Machine-learning estimates, not calculations

quartz-type GeO2, Br_O-V_O pair with charge +1 by ML-predicted r2SCAN => migration barrier 3.38 eV